These calculated values have been blurred a little, so none is exact

Q: What does approximate DFT-HSE06 give for the Sn–vacancy pair moving on the Ge sublattice in cubic germanium (space group #227) (diamond-cubic, charge state -1, unpaired electrons: 1) (remark: At the lowest form or the saddle a carrier is only weakly bound, and spreads over much of the supercell; The program warned of excitonic_instability at the lowest form or on the highest hop, so an electronic state may not be the lowest)?
A: The three-dimensional migration energy is 0.73 eV.

Task: estimate the approximate DFT-HSE06 result for the Be–F complex (Be(Ga)–F(i)) in wurtzite gallium nitride (space group #186) (remark: Be_Ga–F_i can rearrange into a lower defect; F_i can rearrange into a lower defect).
Answer: pair binding energy for (Be(Ga)-F(i))′′ formed from Be(Ga)′ + F(i)′ (isolated defects minus complex) -0.52 eV

Task: estimate the approximate DFT-HSE06 result for Al on Ga's site next to Zn on Ga's site in beta-Ga2O3 (space group C2/m).
Answer: pair binding energy for (Al(Ga)-Zn(Ga))′ formed from Al(Ga)× + Zn(Ga)′ (isolated defects minus complex) -0.05 eV

Q: What does approximate DFT-HSE06 give for the Be–H complex (Be(C)–H(i)) in cubic carbon (space group #227)?
A: The pair binding energy for Fermi level at the valence band maximum (isolated defects minus complex) is 2.55 eV.

Q: What does approximate DFT-HSE06 give for the Ti–Y complex (TiAl–YAl) in α-alumina?
A: The (+2/+1) thermodynamic transition level above the valence band edge is -0.21 eV.

Q: What does approximate DFT-HSE06 give for the Cl–Ge complex (ClO–GeZr) in monoclinic zirconia (space group #14)?
A: The pair binding energy for Fermi level in the middle of the gap (isolated defects minus complex) is 1.59 eV.

Q: What does approximate DFT-HSE06 give for the Ga–Ge complex (GaSi–GeSi) in 4H-silicon carbide?
A: The (0/-1) thermodynamic transition level above the valence band edge is 0.96 eV.

Task: estimate the approximate DFT-HSE06 result for the Bi–Cl complex (Bi(Si)–Cl(i)) in diamond cubic silicon.
Answer: pair binding energy for Fermi level at the conduction band minimum (isolated defects minus complex) 0.63 eV

Q: What does approximate DFT-r2SCAN give for B diffusing interstitially in trigonal germanium dioxide (space group #152) (α-quartz, charge state +3) (remark: r2SCAN's barrier changed by +0.32 eV from the smaller supercell to the larger, so it may not be converged in the cell's size)?
A: The energy barrier for migration along [0 0 1] is 0.73 eV.

Q: What does approximate DFT-HSE06 give for the Sc–Ta complex (ScHf–TaHf) in monoclinic hafnium oxide?
A: The (0/-1) thermodynamic transition level above the valence band edge is 4.64 eV.

Task: estimate the approximate DFT-HSE06 result for Si on Ga's site next to Te on As's site in zinc-blende GaAs (space group F-43m).
Answer: pair binding energy for (Si(Ga)-Te(As))× formed from Si(Ga)• + Te(As)• + 2 e⁻ (isolated defects minus complex) -0.08 eV

Task: estimate the approximate DFT-HSE06 result for the S–vacancy complex (SAs–VIn) in CuAu-type In0.5Ga0.5As (long-range-ordered alloy) (remark: v_In can rearrange into a lower defect).
Answer: pair binding energy for (S(As)-V(In))′′ formed from S(As)• + V(In)′′ + e⁻ (isolated defects minus complex) 1.58 eV

Task: estimate the approximate DFT-HSE06 result for the Zr–vacancy complex (ZrLa–VO) in A-lanthanum oxide.
Answer: (+2/+1) thermodynamic transition level above the valence band edge 4.01 eV

Task: estimate the approximate DFT-HSE06 result for the Si–vacancy complex (SiB–VB) in hexagonal boron nitride (remark: Si_B–v_B(-3) may not be converged; Si_B–v_B(-4) may not be converged; at or just beyond a band edge in HSE06).
Answer: (-3/-4) thermodynamic transition level above the valence band edge 5.81 eV

Q: What does approximate DFT-r2SCAN give for Mo migration by the interstitial mechanism in ZnO (space group P63mc) (wurtzite, charge +3, unpaired electrons: 3) (remark: In r2SCAN a form with the displaced host atom further from the guest, or the host further rearranged, lies up to 0.2 eV below the lowest compact form)?
A: The E_m in the (0 0 1) plane is 0.78 eV.

Q: What does approximate DFT-HSE06 give for the Hf–Zr complex (HfY–ZrY) in cubic yttrium oxide?
A: The pair binding energy for neutral defects (isolated defects minus complex) is 0.88 eV.

Q: What does approximate DFT-HSE06 give for the O–O complex (ON–ON) in wurtzite aluminum nitride?
A: The pair binding energy for (O(N)-O(N))•• formed from O(N)• + O(N)• (isolated defects minus complex) is -0.39 eV.

Task: estimate the approximate DFT-HSE06 result for C on O's site next to Zr on Si's site in alpha-quartz SiO2 (space group P3221) (remark: C_O–Zr_Si(+3) has rearranged away from the named sites; C_O–Zr_Si(+3) may not be converged).
Answer: pair binding energy for (C(O)-Zr(Si))••• formed from C(O)•• + Zr(Si)× + h⁺ (isolated defects minus complex) 2.18 eV

Task: estimate the approximate DFT-HSE06 result for the Sb–vacancy complex (SbSi–VSi) in zinc blende Si0.5Ge0.5 (space group #216) (long-range-ordered alloy) (remark: Sb_Si–v_Si(-1) can rearrange into a lower defect; Sb_Si–v_Si(-2) can rearrange into a lower defect; Sb_Si–v_Si can rearrange into a lower defect).
Answer: (-1/-2) thermodynamic transition level above the valence band edge 0.73 eV

Q: What does approximate DFT-HSE06 give for the Zn–Zr complex (ZnIn–ZrIn) in bixbyite indium oxide (space group #206)?
A: The pair binding energy for (Zn(In)-Zr(In))• formed from Zn(In)× + Zr(In)• (isolated defects minus complex) is 0.22 eV.

Q: What does approximate DFT-HSE06 give for the Al–Hf complex (AlSi–HfSi) in beta-silicon nitride?
A: The pair binding energy for neutral defects (isolated defects minus complex) is 0.08 eV.

Task: estimate the approximate DFT-HSE06 result for the F–Y complex (FO–YHf) in monoclinic ordered Hf0.5Zr0.5O2 (space group #7) (long-range-ordered alloy).
Answer: pair binding energy for (F(O)-Y(Hf))′′ formed from F(O)′ + Y(Hf)′ (isolated defects minus complex) 0.43 eV

Q: What does approximate DFT-HSE06 give for the Nb–vacancy complex (NbSn–VO) in rutile tin dioxide?
A: The (+3/+1) thermodynamic transition level above the valence band edge is 1.93 eV.